According to ML-HSE06 + spin-orbit coupling, an In0.3125Ga0.6875As0.75Sb0.25/In0.1875Al0.1875Ga0.625As heterostructure grown on Al0.125Ga0.875P(001) (remark: this method failed a lab check) has a band offset CBM(In0.1875Al0.1875Ga0.625As) − CBM(In0.3125Ga0.6875As0.75Sb0.25) of 0.28 eV.
According to ML-HSE06 + spin-orbit coupling, an In0.5Al0.5As0.5Sb0.5/InAs0.75P0.25 heterostructure grown on GaSb(001) (remark: this method failed a lab check) has a band offset CBM(InAs0.75P0.25) − CBM(In0.5Al0.5As0.5Sb0.5) of -0.78 eV.
At the ML-HSE06 + spin-orbit coupling level, an In0.75Al0.25P0.9375Sb0.0625/CdSe heterostructure grown on Zn0.0625Cd0.9375S(110) (remark: this method failed a lab check) shows a band offset CBM(CdSe) − CBM(In0.75Al0.25P0.9375Sb0.0625) of -0.55 eV.
At the ML-HSE06 + spin-orbit coupling level, an In0.3125Al0.3125Ga0.375N/Al0.375Ga0.625N heterostructure grown on ZnO(0001) (remark: this method failed a lab check) shows a band offset CBM(Al0.375Ga0.625N) − CBM(In0.3125Al0.3125Ga0.375N) of 0.83 eV.
At the ML-HSE06 + spin-orbit coupling level, an Al0.5Ga0.5As0.75Sb0.25/In0.5Al0.5As0.0625P0.9375 heterostructure grown on InAs0.3125P0.6875(110) (remark: this method failed a lab check) shows a band offset CBM(In0.5Al0.5As0.0625P0.9375) − CBM(Al0.5Ga0.5As0.75Sb0.25) of -0.03 eV.
At the ML-HSE06 + spin-orbit coupling level, In0.4375Al0.375Ga0.1875As0.875Sb0.125/In0.1875Al0.8125As0.9375Sb0.0625 on InP0.8125Sb0.1875(001) (remark: this method failed a lab check) shows a band offset CBM(In0.1875Al0.8125As0.9375Sb0.0625) − CBM(In0.4375Al0.375Ga0.1875As0.875Sb0.125) of 0.45 eV.
At the ML-HSE06 + spin-orbit coupling level, an In0.4375Ga0.5625As/In0.0625Al0.1875Ga0.75As0.625P0.375 heterostructure grown on GaAs(001) (remark: this method failed a lab check) shows a band offset CBM(In0.0625Al0.1875Ga0.75As0.625P0.375) − CBM(In0.4375Ga0.5625As) of 0.61 eV.
According to ML-HSE06 + spin-orbit coupling, AlP0.8125Sb0.1875/MgS0.25Se0.75 on GaAs(001) (remark: this method failed a lab check) has a band offset CBM(MgS0.25Se0.75) − CBM(AlP0.8125Sb0.1875) of 0.39 eV.
According to ML-HSE06 + spin-orbit coupling, In0.1875Ga0.8125As0.625Sb0.375/AlAs0.3125Sb0.6875 on InP(001) (remark: this method failed a lab check) has a band offset CBM(AlAs0.3125Sb0.6875) − CBM(In0.1875Ga0.8125As0.625Sb0.375) of 0.57 eV.
At the ML-HSE06 + spin-orbit coupling level, an Al0.125Ga0.875P0.375Sb0.625/Zn0.5625Mg0.4375S heterostructure grown on GaAs(110) (remark: this method failed a lab check) shows a band offset CBM(Zn0.5625Mg0.4375S) − CBM(Al0.125Ga0.875P0.375Sb0.625) of 0.19 eV.
At the ML-HSE06 + spin-orbit coupling level, In0.75Al0.25P/In0.25Al0.75As0.5P0.5 on GaAs(001) (remark: this method failed a lab check) shows a band offset CBM(In0.25Al0.75As0.5P0.5) − CBM(In0.75Al0.25P) of -0.08 eV.
At the ML-HSE06 + spin-orbit coupling level, an In0.4375Ga0.5625P/In0.125Al0.125Ga0.75As0.8125P0.1875 heterostructure grown on In0.5625Al0.4375P(001) (remark: this method failed a lab check) shows a band offset CBM(In0.125Al0.125Ga0.75As0.8125P0.1875) − CBM(In0.4375Ga0.5625P) of -0.14 eV.
According to ML-HSE06 + spin-orbit coupling, an In0.4375Ga0.5625As0.75P0.25/Al0.625Ga0.375As0.5Sb0.5 heterostructure grown on GaSb(001) (remark: this method failed a lab check) has a band offset CBM(Al0.625Ga0.375As0.5Sb0.5) − CBM(In0.4375Ga0.5625As0.75P0.25) of 0.87 eV.
According to ML-HSE06 + spin-orbit coupling, a Hg0.0625Zn0.9375Te/AlAs0.5Sb0.5 heterostructure grown on ZnTe(001) (remark: this method failed a lab check) has a band offset CBM(AlAs0.5Sb0.5) − CBM(Hg0.0625Zn0.9375Te) of -0.28 eV.
According to ML-HSE06 + spin-orbit coupling, Zn0.4375Cd0.5625Se/CdS on ZnTe(110) (remark: this method failed a lab check) has a band offset CBM(CdS) − CBM(Zn0.4375Cd0.5625Se) of -0.10 eV.
At the ML-HSE06 + spin-orbit coupling level, MgTe/Hg0.375Cd0.625Se0.5625Te0.4375 on CdTe(001) (remark: this method failed a lab check) shows a band offset CBM(Hg0.375Cd0.625Se0.5625Te0.4375) − CBM(MgTe) of -1.58 eV.
At the ML-HSE06 + spin-orbit coupling level, an InAs0.75Sb0.25/InP heterostructure grown on ZnTe(001) (remark: this method failed a lab check) shows a band offset CBM(InP) − CBM(InAs0.75Sb0.25) of 0.41 eV.
According to ML-HSE06 + spin-orbit coupling, a GaP0.0625Sb0.9375/Zn0.9375Cd0.0625Te heterostructure grown on GaSb(001) (remark: this method failed a lab check) has a band offset CBM(Zn0.9375Cd0.0625Te) − CBM(GaP0.0625Sb0.9375) of 0.62 eV.
According to ML-HSE06 + spin-orbit coupling, a CdSe/In0.125Al0.625Ga0.25As0.5Sb0.5 heterostructure grown on InP(001) (remark: this method failed a lab check) has a band offset CBM(In0.125Al0.625Ga0.25As0.5Sb0.5) − CBM(CdSe) of 1.17 eV.
According to ML-HSE06 + spin-orbit coupling, Al0.75Ga0.25As0.5625Sb0.4375/In0.75Al0.25As on InAs0.1875P0.8125(001) (remark: this method failed a lab check) has a band offset CBM(In0.75Al0.25As) − CBM(Al0.75Ga0.25As0.5625Sb0.4375) of -0.79 eV.
According to ML-HSE06 + spin-orbit coupling, an In0.1875Ga0.8125As/In0.5Ga0.5As0.5P0.5 heterostructure grown on GaAs(001) (remark: this method failed a lab check) has a band offset CBM(In0.5Ga0.5As0.5P0.5) − CBM(In0.1875Ga0.8125As) of 0.10 eV.
At the ML-HSE06 + spin-orbit coupling level, In0.6875Al0.3125As0.25P0.75/Zn0.3125Mg0.6875S0.0625Se0.9375 on In0.275Al0.725As(001) (remark: this method failed a lab check) shows a band offset CBM(Zn0.3125Mg0.6875S0.0625Se0.9375) − CBM(In0.6875Al0.3125As0.25P0.75) of 0.19 eV.
At the ML-HSE06 + spin-orbit coupling level, a Si0.875Sn0.125/In0.3125Al0.1875Ga0.5As0.5Sb0.5 heterostructure grown on Ge0.9Sn0.1(110) (remark: this method failed a lab check) shows a band offset CBM(In0.3125Al0.1875Ga0.5As0.5Sb0.5) − CBM(Si0.875Sn0.125) of 0.31 eV.
At the ML-HSE06 + spin-orbit coupling level, an InP/GaP0.625Sb0.375 heterostructure grown on GaAs(001) (remark: this method failed a lab check) shows a band offset CBM(GaP0.625Sb0.375) − CBM(InP) of 0.51 eV.